NiS6SiTiV in P4/nmm, tetragonal by ML-HSE06 → predicted band gap E_g 0.99 eV
Br2H8N2PtSi2 in P-1, triclinic by ML-HSE06 → predicted band gap E_g 3.08 eV
Ba5ZnN5 in C2/m by ML-HSE06 → predicted band gap E_g 0.00 eV
Ba2H8RhSr in Cm, monoclinic by ML-HSE06 → predicted band gap E_g 0.49 eV
BaCsN3S4V4 in P2_1/c, monoclinic by ML-HSE06 → predicted band gap E_g 1.18 eV
Ag6ZnF8 in Fm-3m by ML-HSE06 → predicted band gap E_g 2.02 eV
garnet-type Ca3O12Te2Zn3 by ML-DD-r2SCANH with spin-orbit coupling → predicted band gap E_g 5.66 eV
Ag2CdGeSeTe3 in Cm, monoclinic by ML-evGW0 → predicted band gap E_g 0.71 eV
silver(I) phosphate in P-42_1c, tetragonal by ML-G0W0 with spin-orbit coupling → predicted band gap E_g 2.12 eV
AcMoN3 in R3c by ML-HSE06 → predicted band gap E_g 1.87 eV
AgCa2NaNi2O12Te2 in R3, rhombohedral by ML-HSE06 → predicted band gap E_g 1.23 eV
C8F8N8S8Sn7Zn in Cm, monoclinic by ML-GW (G0W0 from r2SCAN) → predicted band gap E_g 4.67 eV
CsGdO12P4 in P2_1/c, monoclinic by ML-HSE06 → predicted band gap E_g 7.48 eV
Cs7Fr14Rb3Sb9Sm in P-6m2, hexagonal by ML-HSE06 (remark: 4f levels left out) → predicted band gap E_g 0.86 eV
F8Li2OsPb in P-1, triclinic by ML-HSE06 → predicted band gap E_g 2.43 eV
B4Ti in P2_1/m, monoclinic by ML-HSE06 → predicted band gap E_g 0.00 eV
Ba2Be2O6Zr in P4_2/m, tetragonal by ML-HSE06 → predicted band gap E_g 5.08 eV
Te2N3Cl in P-1 by ML-HSE06 → predicted band gap E_g 2.45 eV
Mn2NiF6 in P-31m by ML-HSE06 → predicted band gap E_g 5.02 eV
S2SeTeY4 in Imm2, orthorhombic by ML-HSE06 → predicted band gap E_g 0.00 eV
Mn2SnSe2S in Cmc21 by ML-HSE06 → predicted band gap E_g 2.03 eV
Cl6Co2K in C2/m, monoclinic by ML-HSE06 → predicted band gap E_g 0.14 eV
thallium(I) selenite in C2/m, monoclinic by ML-HSE06 → predicted band gap E_g 3.34 eV
AgIn4GaSe8 in P-42m by ML-HSE06 → predicted band gap E_g 1.23 eV